Approximate values from a learned model (not simulated directly):

According to ML-r2SCAN, amorphous Si₀.₆Y₀.₂₇La₀.₁₃O₁.₁₁₆N₀.₄₅₆ (remark: a learned potential made the glass) has an estimated electronic band gap taking tail states into account of 3.49 eV.
According to ML-r2SCAN+rVV10, PbMn₅Cl₁₂ (lead manganese chloride) in C2/m, No. 12 has an estimated electronic band gap of 2.69 eV.
At the ML-r2SCAN level, MgMoO₄ (magnesium molybdenum oxide) in P6₃, No. 173 shows an ε∞ of 2.95.
At the ML-HSE06 + SOC level, InAs0.0625P0.9375/InAs0.5P0.5 on InP(110) (remark: this method failed a lab check) shows a conduction band offset of InAs₀.₅P₀.₅ with respect to InAs₀.₀₆₂₅P₀.₉₃₇₅ of -0.16 eV.
At the ML-r2SCAN level, largely disordered ZrPd on amorphous Al2O3 with 4.5 O/nm² between them (remark: a learned potential made the glass) shows a work of separation W_sep without relaxation of 3.43 J m-2.
At the ML-r2SCAN level, amorphous Co65P27Si8 (remark: a learned potential made the glass) shows a formation energy E_f of -0.25 eV per atom.
At the ML-r2SCAN+rVV10 with HSE06 band edges level, the ZrO₂(001) (tetragonal zirconia type)/TiN(001) interface shows a Schottky barrier Φn of 0.86 eV.
At the ML-r2SCAN+rVV10 level, amorphous Si₀.₇₉Bi₀.₁₁B₀.₁O₁.₅₄₈N₀.₂₃₁ (remark: a learned potential made the glass) shows a material density of 2.96 g cm⁻³.
At the ML-r2SCAN level, intermetallic Ir₅Pd₃ in C2/m, No. 12 shows a ΔEf of 0.09 eV per atom.
According to ML-DD-RSH-CAM, the point defect Al_Si in Sr₂Si (strontium silicide) in Pnma, No. 62 (remark: further charges may be stable) has a transition level ε(−1/0) measured from the VBM of 0.53 eV.
According to ML-r2SCAN, the point defect V_N⁰ in TiBi₄O₂N₄ in P3, No. 143 (N-rich conditions) has a formation energy of 0.97 eV.
At the ML-r2SCAN+rVV10 level, Im-3m Ta(110) on P63/mmc MoTe2(0001) (remark: this method failed a lab check) shows an interface separation energy of 1.52 J m-2.
According to ML-r2SCAN on a learned potential's paths, Cu vacancy hopping in Cu₄InGaO₇ (copper indium gallium oxide) in P6₃/mmc, No. 194 (ion charge: 2, path: the easiest) has a diffusion barrier of 1.00 eV.
According to ML-r2SCAN, the (2 1 0) face of CsNaTe (cesium sodium telluride) in Pnma, No. 62 has an ionization energy of 4.05 eV.
According to ML-r2SCAN+rVV10, the (0001) surface of CeTi4NbB12 in P-3m1 has a surface energy σ of 3.29 J m-2.
At the ML-HSE06 + SOC level, Zn0.375Cd0.625Se/CdS0.375Se0.625 on ZnTe(110) (remark: this method failed a lab check) shows a valence band offset of Zn₀.₃₇₅Cd₀.₆₂₅Se with respect to CdS₀.₃₇₅Se₀.₆₂₅ of 0.19 eV.
At the ML-r2SCAN+rVV10 level, the CaB₂O₄(001)/tetragonal HfO₂(100) interface (remark: this method failed a lab check) shows an interface separation energy of 1.23 J m-2.
At the ML model of the study of adsorption in HSE06 (starting from r2SCAN's structures) level, the CaLaNS (112̄0) surface in R3m, No. 160 shows an energy of hydrogen adsorption with the Heyd–Scuseria–Ernzerhof (HSE06) functional of -0.38 eV.
According to ML-r2SCAN+U, Fr2NpF6 in Fm-3m has an estimated electronic band gap of 2.90 eV.
At the ML-r2SCAN level, TiPdIn2 in Cmcm shows a compression modulus of 107 GPa.
According to ML-r2SCAN, a dilute S solute in Zr in P63/mmc has a dissolution energy from the elemental solute of -1.31 eV.
According to ML-HSE06, Na2PdSeS in Cmc21 has an estimated electronic band gap of 1.75 eV.
According to ML-r2SCAN, the (1 0 0) face of V₃PbC (vanadium lead carbide) in Pm3̄m, No. 221 has a surface energy σ of 1.55 J m-2.
At the ML-r2SCAN+rVV10 level, amorphous Hf94Lu6 oxide (remark: a learned potential made the glass) shows a formation energy E_f of -3.74 eV per atom.